Formula  Symmetry  Case  Functional  Remark  Result
Na6Fe3Ni4Ir3O24  Cm  neutral O vacancy, O-rich  ML-r2SCAN  -  formation energy 0.65 eV
CaMnWO$_{6}$  P312, #149  -  ML-r2SCAN+U  -  electron band mass 4.0 m_0
Ta$_{2}$CAs$_{2}$  R$\bar{3}$m, #166  -  ML-vdW-DF3-opt2  -  heat of formation -0.43 eV/atom
Zn15PtTh16O48  P1  -  ML-HSE06  -  heat of formation -2.84 eV/atom
BeCu/CdSe(000$\bar{1}$)  -  -  ML-r2SCAN with HSE06 band edges  this method failed a lab check  Schottky barrier to the conduction band 0.06 eV
Mn2CrSbO6  P21  -  ML-r2SCAN+U and HSE06  -  static dielectric constant ε$_{0}$ 14.8
Ca$_{3}$V$_{6}$Ga$_{17}$Co$_{2}$Rh$_{12}$  I4$_{1}$/a, #88  -  ML-r2SCAN  -  plasma frequency 1.82 eV
Cd-doped Al at 900 K  -  -  ML-r2SCAN  -  grain boundary segregation free energy -0.37 eV